At the ML-r2SCAN+rVV10 level, Al4CdSi6Hg3GeAs15 (space group C2/m) shows a bulk modulus B of 51.7 GPa.
At the ML-r²SCAN level, amorphous Sc36Al35As25La4 oxide (remark: a learned potential made the glass) shows a formation energy per atom of -3.03 eV per atom.
At the ML-r2SCAN+rVV10 on a learned potential's paths level, O migration by the interstitial mechanism in Mg2CdTeO2 (space group Cmc21) (path: the easiest) shows a diffusion barrier of 0.85 eV.
According to ML-r²SCAN, the (100) surface of Nb4Ga2C (space group Fd-3m) has a surface formation energy of 2.53 J/m2.